Machine-learning estimates for possibly hypothetical materials.

When non-crystalline La14.6Zn11Hf7.1Zr6.7O60.6 is calculated with ML-r²SCAN+rVV10 (remark: a learned potential made the glass), the energy of formation ΔEf is -3.3 eV per atom. When non-crystalline Sn14.9Ga13.3Zn11O60.8 is calculated with ML-r²SCAN+rVV10 (remark: a learned potential made the glass), the energy of formation ΔEf is -1.8 eV per atom. We ran ML-r²SCAN+rVV10 on non-crystalline GeSi (atomic ratio Ge:Si = 14:86) (remark: a learned potential made the glass) and found that its energy of formation ΔEf is 0.2 eV per atom. When non-crystalline Al36.4Ba4.5O59.1 is calculated with ML-r²SCAN+rVV10 (remark: a learned potential made the glass), the energy of formation ΔEf is -3.2 eV per atom. We ran ML-r²SCAN+rVV10 on non-crystalline Bi–Nb–O–N (29.9 at.% Bi, 10 at.% Nb, 40.9 at.% O and 19.2 at.% N) (remark: a learned potential made the glass) and found that its energy of formation ΔEf is -1.4 eV per atom. When amorphous Ta66Cu20Zr8Al6 oxide is calculated with ML-r²SCAN+rVV10 (remark: a learned potential made the glass), the energy of formation ΔEf is -2.9 eV per atom. When non-crystalline Hf30.8Si1.7La1O66.5 is calculated with ML-r²SCAN+rVV10 (remark: a learned potential made the glass), the energy of formation ΔEf is -3.7 eV per atom. When non-crystalline Zn37.7Mg10.4Al1.5O50.4 is calculated with ML-r²SCAN+rVV10 (remark: a learned potential made the glass), the energy of formation ΔEf is -1.9 eV per atom. We ran ML-r²SCAN+rVV10 on non-crystalline La12.8Ti12.4Zr10.3O64.5 (remark: a learned potential made the glass) and found that its energy of formation ΔEf is -3.6 eV per atom. We ran ML-r²SCAN+rVV10 on Se-As-N glass (39 at.% As and 5 at.% N, balance Se) (remark: a learned potential made the glass) and found that its energy of formation ΔEf is 0.0 eV per atom. When non-crystalline Sc3H2 (1.953 g/cc) is calculated with ML-r²SCAN+rVV10 (remark: a learned potential made the glass), the energy of formation ΔEf is -0.5 eV per atom. We ran ML-r²SCAN+rVV10 on non-crystalline Mg12Zr12B8.5Ge6.2O61.2 (remark: a learned potential made the glass) and found that its energy of formation ΔEf is -2.9 eV per atom. When non-crystalline Si–Mg–La–O–N (23.7 at.% Si, 12.3 at.% Mg, 3.6 at.% La, 51.4 at.% O and 9.1 at.% N) is calculated with ML-r²SCAN+rVV10 (remark: a learned potential made the glass), the energy of formation ΔEf is -2.8 eV per atom. We ran ML-DFT (r2SCAN) on glassy Ti-B-W-Ta (12 at.% B, 9 at.% W and 8 at.% Ta, balance Ti) (remark: a learned potential made the glass) and found that its energy of formation ΔEf is 0.0 eV per atom. We ran ML-r²SCAN+rVV10 on non-crystalline Hf28.6Zr3.4Ba2O66 (remark: a learned potential made the glass) and found that its energy of formation ΔEf is -3.7 eV per atom. When amorphous In43Ag44Ta13 oxide is calculated with ML-r²SCAN+rVV10 (remark: a learned potential made the glass), the energy of formation ΔEf is -1.6 eV per atom. When non-crystalline Hf17.7Si8Zr7.7O66.7 is calculated with ML-r²SCAN+rVV10 (remark: a learned potential made the glass), the energy of formation ΔEf is -3.5 eV per atom. When non-crystalline LaSnSbSe (atomic ratio La:Sn:Sb:Se = 22:11:26:41) is calculated with ML-r²SCAN+rVV10 (remark: a learned potential made the glass), the energy of formation ΔEf is -0.9 eV per atom. When non-crystalline GeAsSeS (atomic ratio Ge:As:Se:S = 22:36:20:22) is calculated with ML-r²SCAN+rVV10 (remark: a learned potential made the glass), the energy of formation ΔEf is -0.1 eV per atom. When non-crystalline Nb12.5Te10.9Zr7.8O68.8 is calculated with ML-r²SCAN+rVV10 (remark: a learned potential made the glass), the energy of formation ΔEf is -2.5 eV per atom. We ran ML-DFT (r2SCAN) on non-crystalline NiWSiN (atomic ratio Ni:W:Si:N = 56:28:9:7) (remark: a learned potential made the glass) and found that its energy of formation ΔEf is 0.0 eV per atom. We ran ML-r²SCAN+rVV10 on amorphous Ge22As16Te62 (remark: a learned potential made the glass) and found that its energy of formation ΔEf is 0.1 eV per atom. We ran ML-DFT (r2SCAN) on amorphous Co71Au23P6 (remark: a learned potential made the glass) and found that its energy of formation ΔEf is 0.1 eV per atom. When non-crystalline HfSi (atomic ratio Hf:Si = 52:48) is calculated with ML-DFT (r2SCAN) (remark: a learned potential made the glass), the energy of formation ΔEf is -0.5 eV per atom. We ran ML-r²SCAN+rVV10 on non-crystalline Ga23.8Zn11.1Ge6.1O59 (remark: a learned potential made the glass) and found that its energy of formation ΔEf is -1.9 eV per atom. When amorphous Fe76Si9Ta10Ag5 is calculated with ML-DFT (r2SCAN) (remark: a learned potential made the glass), the energy of formation ΔEf is 0.1 eV per atom. When amorphous Ta42Ge38Fe20 oxide is calculated with ML-r²SCAN+rVV10 (remark: a learned potential made the glass), the energy of formation ΔEf is -2.4 eV per atom. When amorphous Zr60Hf40 oxynitride with 30% N is calculated with ML-r²SCAN+rVV10 (remark: a learned potential made the glass), the energy of formation ΔEf is -3.1 eV per atom. We ran ML-r²SCAN+rVV10 on a-AgGaAs (atomic ratio Ag:Ga:As = 92:3:5) (remark: a learned potential made the glass) and found that its energy of formation ΔEf is 0.0 eV per atom. We ran ML-r²SCAN+rVV10 on non-crystalline Ge23.5Zr5.8In4.8O65.9 (remark: a learned potential made the glass) and found that its energy of formation ΔEf is -2.0 eV per atom. When a-WIrFe (atomic ratio W:Ir:Fe = 60:36:4) is calculated with ML-DFT (r2SCAN) (remark: a learned potential made the glass), the energy of formation ΔEf is 0.1 eV per atom. We ran ML-r²SCAN+rVV10 on non-crystalline Zn20.5Si19.7O59.8 (remark: a learned potential made the glass) and found that its energy of formation ΔEf is -2.4 eV per atom.